crystal & symmetry & system & functional & remark & result \\
\hline
SrPuSc5Cu2S11 & Cmc21 & - & ML-DFT-r2SCAN & - & estimated bandgap energy 0.5 eV \\
Hf9Nb4B & P63/mmc & (10-10) surface & ML-DFT-r2SCAN & - & H adsorption energy (r2SCAN) -1.3 eV \\
a-MgO-B2O3-SiO2 (molar ratio 64.1:28.2:7.7) & - & - & ML-r2SCAN+rVV10 & a learned potential made the glass & mass density 2.6 g/cm^3 \\
a-SiO2-Al2O3-HfO2 (molar ratio 88.4:5.3:6.3) & - & - & ML-r2SCAN+rVV10 & a learned potential made the glass & elastic modulus (E) 71 GPa \\
cubic Cs2PtCl6(110) on monoclinic Y2MoO6(010) & - & - & ML-r2SCAN+rVV10 with HSE06 band edges & - & valence band offset of Cs2PtCl6 with respect to Y2MoO6 -0.4 eV \\
FeCo3Al & C2/m & - & ML-DFT-r2SCAN & - & estimated bandgap energy 0.0 eV \\
Ca2PdGaSb2 & P-6m2 & - & ML-DFT-r2SCAN & - & plasma frequency 3.2 eV \\
CuGaAg2 & Fmmm & - & ML-HSE06+D3 & without LO-TO splitting & highest Γ-point phonon frequency 219 cm⁻¹ \\
Pb3Ta deposited on SiO2 & - & - & ML-DFT-r2SCAN & a learned potential made the glass & unrelaxed work of separation 0.0 J/m² \\
TlMnSbCl6 & P312 & Mn diffusion via vacancies, ion charge: 2, path: the easiest & ML-HSE06 on a learned potential's paths & - & migration energy 1.0 eV \\
Ta(111)–1L-PdS2 interface & - & - & ML-r2SCAN+rVV10 & - & unrelaxed work of separation W_sep 7.2 J/m² \\
ZrNiGe2(001) surface & P4/nmm & - & ML-RPBE & - & CO adsorption energy using the revised PBE functional of Hammer, Hansen and Nørskov -1.2 eV \\
Y3Th2B3N10(101) surface & P1 & - & ML-DFT-r2SCAN & - & E_vac − E_VBM 4.0 eV \\
Tb6AlGa18Pd & Amm2 & - & ML-DFT-r2SCAN & - & formation energy from the elements -0.6 eV/atom \\
BaSi6ON8 & Imm2 & F replacing O (FO) & ML-r2SCAN with HSE06 band edges & further charges may be stable & (+1/0) level relative to the valence band maximum 3.6 eV \\
Cu2GeO4 & Pnma & - & ML-HSE06 with spin-orbit coupling where it matters, over all directions & - & electron band mass 5 mₑ \\